According to ML-r2SCAN meta-GGA, a neutral vacant O site in LiAlSb4O8 (space group P-4b2) has a total magnetic moment change ΔM upon vacancy formation of 0.000 Bohr magnetons. According to ML-r²SCANh, a neutral vacant Se site in CuHg2AlSe4 (space group I-42m) has a total magnetic moment change ΔM upon vacancy formation of -0.002 Bohr magnetons. According to ML-r2SCAN meta-GGA, a neutral vacant Te site in Y3AsTe3 (space group R3m) has a total magnetic moment change ΔM upon vacancy formation of 0.003 Bohr magnetons. At the ML-r2SCAN meta-GGA level, a neutral vacant N site in ScHfN2 (space group Pnma) shows a total magnetic moment change ΔM upon vacancy formation of 0.001 Bohr magnetons.